Estimates for ideal, clean interfaces

Formula, Method, Remark, Result
β-NaN3 (01-12) on an orthorhombic GeS (100) substrate, ML-estimated r2SCAN+rVV10, -, interface separation energy 0.26 J/m^2
rutile IrO2 (110) on an orthorhombic PtGe2 (101) substrate, ML-estimated r2SCAN+rVV10, -, interface separation energy 2.16 J/m^2
rutile-type SnO2 (100)/Li (110) interface, ML-estimated r2SCAN+rVV10, this method failed a lab check: a work of adhesion's change between two substrates, work of interfacial separation per unit area 2.99 J/m^2
hexagonal LiPd (0001) on a hexagonal Sc2O2S (0001) substrate, ML-estimated r2SCAN+rVV10, this method failed a lab check: work of separation, interface separation energy 1.27 J/m^2
Pm-3n V3Sn(110) on F-43m BeS(110), ML-estimated r2SCAN+rVV10, this method failed a lab check: work of separation, interface separation energy 2.63 J/m^2
orthorhombic perovskite-type NaTaO3 (120)/Ti (0001) interface, ML-estimated r2SCAN+rVV10, this method failed a lab check: a work of adhesion's change between two substrates, work of interfacial separation per unit area 2.27 J/m^2
cubic LaMg (100) on a cubic BN (100) substrate, ML-estimated r2SCAN+rVV10, this method failed a lab check: work of separation, interface separation energy 3.26 J/m^2
L12 CuAu3 (100) on a rhombohedral PtTe (0001) substrate, ML-estimated r2SCAN+rVV10, -, interface separation energy 1.41 J/m^2
anti-CdI2-type Nb2C (01−11)/Cr (110) interface, ML-estimated r2SCAN+rVV10, "this method has passed no lab check, and failed one on pairs that react", work of interfacial separation per unit area 4.08 J/m^2
CuPd(110) on BaO-ended BaTiO3(001) (cubic perovskite structure), ML-estimated r2SCAN+rVV10, this method failed a lab check: a work of adhesion's change between two substrates, work of interfacial separation per unit area 0.85 J/m^2
N-terminated δ-MoN-type MoN (11−20)/Cu3Au (111) interface, ML-estimated r2SCAN+rVV10, "this method has passed no lab check, and failed one on pairs that react", work of interfacial separation per unit area 1.69 J/m^2
P42/mnm SnO2(101) on I41/amd LuPO4(110), ML-estimated r2SCAN+rVV10, -, interface separation energy 1.15 J/m^2
hcp Os (10-11) on an α-GaGeTe (0001) substrate, ML-estimated r2SCAN+rVV10, this method failed a lab check: work of separation, interface separation energy 1.19 J/m^2
Pm-3m YPd3(110) on P-4m2 HgCdTe2(100) [zincblende (110)], ML-estimated r2SCAN+rVV10, this method failed a lab check: work of separation, interface separation energy 1.87 J/m^2
I4/mmm TiGa3(001) on Pnma Ru2Si(010), ML-estimated r2SCAN+rVV10, -, interface separation energy 4.18 J/m^2
hexagonal NiAs (10-10) on a rhombohedral Bi2Te2S (0001) substrate, ML-estimated r2SCAN+rVV10, this method failed a lab check: work of separation, interface separation energy 0.33 J/m^2